{"compound": "crystalline Zr3MoC4 on amorphous ZrO2 with 4.5 O/nm² between them", "method": "ML-r2SCAN", "remark": "a learned potential made the glass; this method failed a lab check", "gate electrode EWF [eV]": 3.6}
{"compound": "interface between Mo3Ba and a-SiO2", "method": "ML-r2SCAN", "remark": "a learned potential made the glass; this method failed a lab check", "gate electrode EWF [eV]": 2.9}
{"compound": "interface between Hf3V and a-ZrO2, with 2 O/nm² at the interface", "method": "ML-r2SCAN", "remark": "a learned potential made the glass; this method failed a lab check", "gate electrode EWF [eV]": 3.6}
{"compound": "interface between MgW and a-HfSiO4", "method": "ML-r2SCAN", "remark": "a learned potential made the glass; this method failed a lab check", "gate electrode EWF [eV]": 3.7}